Estimates, from a fitted model

# ML-estimated band gap [eV]; ML-estimated thermal conductivity [W/(m K)]; ML-estimated bulk modulus K [GPa]
Cs0.05Li0.95I 5.97 0.85 18
CsErS3Zn 3.33 1.26 33
RbFeI3 2.38 0.66 14
Br2Cl4Cs2Zr 4.05 0.56 13
KPrRb2S6Zn3 3.19 0.87 32
Sr2Ir0.5Ru0.5O4 0.41 1.83 150
BiSeI0.85H0.15 1.08 0.485 24
Rb9CeTe6 2.23 0.69 15
H3Pr 2.20 4.58 75
HgN2Zr 1.94 7.8 140
Eu3Ag2Ge2Se7.8S0.2 (I-43d) 2.00 0.67 41
S3TlYbZn 2.20 1.23 43
Ba2Mg2.4Zn0.6P10O30 7.61 2.19 63
AgBMg2Se4 2.66 0.88 60
CsGdMgS3 3.92 1.06 34
CoSe3SrTb 1.09 1.20 51
La2O2.4Se0.6 3.77 5.0 100
CoI1.2F1.8 2.35 2.22 28
AsCsS6Ta (P2_1/c) 2.00 1.00 17
FeSe0.99S0.01 (P4/nmm) 0.84 4.73 30
SbIn0.2Al0.8 1.53 10.0 54
Ag2Cu2P3Pd3Se5 1.13 0.78 66
SrHgSnSe4 2.06 0.52 32
Ru0.89Zr0.11TiO4 0.95 4.75 230